## monolayer WS2–B0.6Hf0.4O1.7 interface
ML-r²SCAN with hybrid band edges results
remark: a learned potential made the glass; this method failed a lab check
barrier height for electrons going from the semiconductor to the insulator: 2.25 eV

## BaFeN2 (space group Cmce), N self-interstitial
ML-DD-RSH-CAM results
remark: further charges may be stable
acceptor level (-/0) above Ev: 1.32 eV

## β-Al0.75In0.5Ga0.75O3/β-In0.25Al0.75GaO3 interface, strained to β-AlGaO3 (010)
an ML model of a dielectric-dependent hybrid + SOC results
remark: this method failed a lab check
barrier height for holes going from the first layer to the second layer: 0.06 eV

## ScSiSe3 (space group R-3), substitutional F on the Se site
ML-r²SCAN+rVV10 with HSE06 band edges results
remark: further charges may be stable
donor level (0/+) above Ev: 1.73 eV

## HfV deposited on HfSiO4
ML-r2SCAN meta-GGA results
remark: a learned potential made the glass; this method failed a lab check
effective work function: 3.94 eV

## Sm2Hf2O7 pyrochlore
ML-r²SCANh results
static dielectric constant κ: 29.7

## a-Se3S7
ML-r²SCAN+D3 results
remark: a learned potential made the glass
predicted Eg (without band tails): 2.21 eV

## NdIr3Sn2 (space group C2/m), (20-1) facet
ML-r2SCAN meta-GGA results
surface energy per unit area: 1.39 J/m2

## LiBeCaMg2AlN4 (space group P2/m), (102) facet
ML-r2SCAN meta-GGA results
surface energy per unit area: 1.13 J/m2

## SrGe2Al2O8 (space group Pnma)
ML-HSE06 hybrid DFT results
optical dielectric constant: 2.58

## Cs2S2O8 (space group P21/c)
ML-r2SCAN meta-GGA results
optical dielectric constant: 2.29

## Sc4GaSnN2 (space group P-6m2), (10-11) facet
ML-r2SCAN meta-GGA results
surface energy per unit area: 1.41 J/m2

## SrMg2Cd3 (space group P6/mmm)
ML-r2SCAN meta-GGA results
electrical resistivity at 300 K: 14.0 micro-ohm cm

## V/GaN(10-10)
ML-r²SCAN with HSE06 band edges results
remark: this method failed a lab check
electron injection barrier: 0.64 eV

## TiTcO4 (space group C2/m), (001) surface
an ML model of the study of adsorption in HSE06 (starting from r²SCAN+rVV10's structures) results
DFT-HSE06 adsorption energy of atomic sulfur: 0.63 eV

## RhGa on InAlAs2(001)
ML-r²SCAN with HSE06 band edges results
remark: this method failed a lab check
electron injection barrier: 0.61 eV

## Sr11In3Cu4 (space group Fm-3m), Cu–In antisite pair, charge: 0
ML-r2SCAN meta-GGA results
E_f (close antisite pair): 0.76 eV

## Mg2Ge2AsSb3 (space group C2), Mg migration by the interstitial mechanism, charge: 2, path: the easiest
ML-r²SCAN on a learned potential's paths results
migration energy ΔEm: 0.49 eV

## rhombohedral KHoS2(0001)/trigonal MgI2(0001) interface
ML-r²SCAN+rVV10 results
remark: this method failed a lab check
work of separation per unit area: 0.14 J/m2

## cubic LaMg(110) deposited on tetragonal AlGaAs2(001) [zincblende (100)]
ML-r²SCAN+rVV10 with HSE06 band edges results
remark: this method failed a lab check
electron injection barrier: 0.78 eV

## scandium in aluminum at 650 K
ML-r2SCAN meta-GGA results
free energy of solute segregation to grain boundaries: -0.37 eV

## NiRuO3(OH) (space group Pm)
ML-r²SCAN+U results
compression modulus: 158 GPa

## KNbO3/Ba0.5Ca0.5Hf0.75Ti0.25O3 interface, strained to PrScO3 (001)
an ML model of a dielectric-dependent hybrid + SOC results
remark: this method failed a lab check
barrier height for holes going from the first layer to the second layer: 0.42 eV

## SrTiN4 (space group C2)
ML-r2SCAN meta-GGA results
shear modulus μ: 31.5 GPa